Surrogate-model predictions

| Formula | Space group | System | Theory | Remark | Transition level ε(3-/5-) measured from the VBM [eV] |
|---|---|---|---|---|---|
| HfO$_2$ | Pca2$_1$ | V$_{O}$-K$_{Hf}$ associate | estimated HSE06 | shallow levels aren't counted | 5.77 |